Learned estimates of DFT results for materials that may not exist:

With ML-r2SCAN meta-GGA, we obtain for Sn$_6$RhPt [P-31c, No. 163] a room-temperature resistivity of 38.5 μΩ·cm. Calculations on a-Ti$_{0.79}$Si$_{0.21}$O$_{0.67}$N$_{0.89}$ with ML-r2SCAN+rVV10 (remark: a learned potential made the glass) yield a volumetric mass density of 3.91 g/cm³. With ML-r2SCAN+rVV10, we obtain for tetragonal trinickel phosphide (110)/cubic germanium(110) (remark: this method failed a lab check) a separation work of 2.00 J m-2. With ML-HSE06+SOC, we obtain for Al0.0625Ga0.9375As/In0.0625Al0.0625Ga0.875As on GaAs(001) (remark: this method failed a lab check) a hole barrier from Al$_{0.0625}$Ga$_{0.9375}$As into In$_{0.0625}$Al$_{0.0625}$Ga$_{0.875}$As of -0.03 eV.